Surrogate-model predictions for possibly hypothetical materials (not calculations).

At the ML-r2SCAN level, a-Y2O3-SrO (48.1 mol% Y2O3, balance SrO) (remark: a learned potential made the glass) shows an ε_s of 16.1. At the ML-r2SCAN level, a neutral vacant O site (VO) in LaBiO3 [Pnma, #62] (O-rich conditions) shows an E_form of 3.94 eV. According to ML-r2SCAN, La16Ga7Ni8Ge (0 0 1) [P21/m, #11] has a surface energy γ of 0.82 J m-2. According to ML-HSE06, Al5Tl3Cu25Sb2 [P4/mmm] has a predicted electronic band gap of 0.00 eV. According to ML-vdW-DF-cx, K2Ca2BiPdCl7 [P63/mmc, #194] has a heat of formation of -1.83 eV atom⁻¹. At the ML-r2SCAN level, the largely disordered Au3Al/amorphous ZrO2 interface (remark: a learned potential made the glass) shows a work of separation with slabs frozen at the interface geometry of 1.74 J m-2. At the ML-r2SCAN level, B2SnO5 [Amm2, #38] (remark: without LO-TO splitting) shows a highest Γ-point phonon frequency of 1510 cm^-1. According to an ML model of the study of a defect (r²SCAN+rVV10, against HSE06's band edges), an interstitial O atom (O_i) in Sb2Te3 (antimony telluride) [C2/m, #12] (remark: further charges may be stable) has a formation energy of the defect with the Fermi level at mid-gap, under growth conditions that favour it of 1.06 eV.